Machine-learning estimates, not calculations

Q: What does surrogate HSE06 give for As on Al's site next to interstitial H in θ-Al2O3?
A: The binding energy at E_F = mid-gap is 0.88 eV.

Q: What does ML-predicted HSE06 give for an extra Na atom between lattice sites in the first coordination shell of Si at a site normally held by Ca in CaF2 (Fm-3m)?
A: The neutral-state association energy is 1.85 eV.

Task: estimate the estimated HSE06 result for a complex of a P_Zr substitution and S in place of one O atom in baddeleyite (ZrO2).
Answer: energy lowering upon pairing, P_Zr(-1) + S_O(0) → P_Zr–S_O(-1) 1.21 eV

Q: What does ML-predicted HSE06 give for one P atom in place of a host In atom with one Cd atom in place of a host In atom as its nearest neighbour in In0.5Ga0.5As, with In and Ga in alternate (001) planes (the real alloy is mostly random)?
A: The Fermi-level-dependent binding energy at the conduction band's bottom is 0.42 eV.

Q: What does ML-HSE06 give for the Sr_Zn-Cr_i complex in zinc-blende ZnS?
A: The binding energy of the pair in charge state -1 is 0.2 eV.

Task: estimate the estimated HSE06 result for a copper interstitial paired with a hydrogen atom at an interstitial site in HfZrO4 (Pc) (an ordered alloy).
Answer: binding energy (positive if they attract) (Cu_i(+2) + H_i(+1) → Cu_i–H_i(+3)) -0.24 eV

Task: estimate the ML-HSE06 result for a complex of Au replacing a Si atom and interstitial Be in silicon.
Answer: binding energy in the neutral charge state 1.34 eV

Q: What does surrogate HSE06 give for a complex of a Li interstitial and a Mn interstitial in hexagonal La2O3?
A: The complex binding energy with E_F at the conduction band's bottom is 0.24 eV.

Q: What does estimated HSE06 give for a complex of B in place of one C atom and Mo at a C site in diamond?
A: The binding energy of the neutral pair is 4.86 eV.

Q: What does ML-predicted HSE06 give for the Nb_Hf-Ni_i pair in m-HfO2?
A: The complex binding energy for total charge +3 is -0.31 eV.

Q: What does estimated HSE06 give for W substituting for Hf next to C substituting for O in hafnon, HfSiO4?
A: The binding energy (positive if they attract) (between neutral defects) is 3.09 eV.

Q: What does estimated HSE06 give for a complex of chlorine in place of one oxygen atom and the germanium vacancy in tetragonal GeO2?
A: The binding energy (positive if they attract) (Fermi level at the valence band's top) is 2.33 eV.

Task: estimate the ML-estimated HSE06 result for an interstitial N atom immediately neighbouring Nb substituting for In in zinc-blende InP.
Answer: energy gain upon Nb_In(+1) + N_i(-1) → Nb_In–N_i(0) 1.09 eV

Q: What does ML-predicted HSE06 give for a single O vacancy as a nearest neighbour of Ti substituting for Y in bixbyite Y2O3?
A: The pair binding energy at total charge +1 is 0.49 eV.

Task: estimate the ML-estimated HSE06 result for Zn substituting for Ga with an interstitial N atom as its nearest neighbour in cubic GaAs.
Answer: neutral complex dissociation energy 0.94 eV

Task: estimate the surrogate HSE06 result for a single Ca atom replacing Ti paired with the Ta_Ti substitutional defect at nearest-neighbour distance in anatase (TiO2).
Answer: energy lowering upon pairing, Ca_Ti(0) + Ta_Ti(+1) → Ca_Ti–Ta_Ti(+1) 0.04 eV

Q: What does surrogate HSE06 give for the Sb_Ge substitutional defect immediately neighbouring one Fe atom in an interstitial position in zinc-blende SiGe (F-43m) (an ordered alloy)?
A: The reaction energy gain for Sb_Ge(+1) + Fe_i(+1) → Sb_Ge–Fe_i(+2) is -0.28 eV.

Q: What does ML-estimated HSE06 give for one Mo atom in place of a host Ga atom immediately neighbouring I at a site normally held by O in β-Ga2O3?
A: The energy gain upon I_O(+3) + Mo_Ga(+3) → I_O–Mo_Ga(+6) is -2.16 eV.

Q: What does surrogate HSE06 give for chlorine at a sulfur site next to a magnesium atom occupying a tungsten site in bulk 2H-WS2?
A: The binding energy (positive if they attract) (Cl_S(+1) + Mg_W(-2) → Cl_S–Mg_W(-1)) is 1.82 eV.

Task: estimate the ML-predicted HSE06 result for substitutional Na on the Si sublattice paired with a K_i interstitial in alpha-quartz SiO2 (P3221).
Answer: energy released by the reaction Na_Si(-1) + K_i(+1) → Na_Si–K_i(0) 2.65 eV

Task: estimate the ML-HSE06 result for Al on the Ga site next to a Co interstitial in zinc-blende GaP.
Answer: binding energy with the Fermi level at the valence band's top 0.09 eV

Q: What does estimated HSE06 give for the 1NN complex of a single Cu atom replacing Ti with the Mg-on-Sr substitution in tetragonal SrTiO3?
A: The charge-conserving binding energy for Cu_Ti(-2) + Mg_Sr(0) → Cu_Ti–Mg_Sr(-2) is 0.1 eV.

Q: What does ML-predicted HSE06 give for the Ge_Zn-Re_In pair in InGaZnO4 (P2/m) (an ordered alloy)?
A: The binding energy for all-neutral constituents is 0.02 eV.

Q: What does ML-predicted HSE06 give for the O_In-O_i complex in bixbyite In2O3?
A: The energy released by the reaction O_In(-1) + O_i(0) → O_In–O_i(-1) is 2.18 eV.